Machine-learning estimates, not calculations

Crystal; Functional; Remark; Work of separation [J/m²]
P-3m1 Zr5Te6(10-11) on Fm-3m CaSe(100); estimated r2SCAN+rVV10; this method failed a lab check: work of separation; 0.3
La(001) on RuO2(110) (rutile structure); estimated r2SCAN+rVV10; this method has passed no lab check, and failed one on pairs that react; 4.9
cubic Nb₃Te (111)/orthorhombic MgB₄ (100) stack; estimated r2SCAN+rVV10; this method failed a lab check: work of separation; 2.9
Pm-3m AuZn(100) on Fm-3m HoS(100); estimated r2SCAN+rVV10; -; 1.7